Estimated by a model fitted to DFT

m-ZrO2, substitutional W on the Zr sublattice beside Ge on the Zr site by estimated HSE06 (remark: shallow levels aren't counted) → ε(+1/-1) measured down from the conduction band edge 1.66 eV
SiC in P63mc, vacancy-mediated Ba diffusion, 4H, on C's site, paired with a vacancy of C, charge +2 by ML-estimated r2SCAN → migration enthalpy 5.4 eV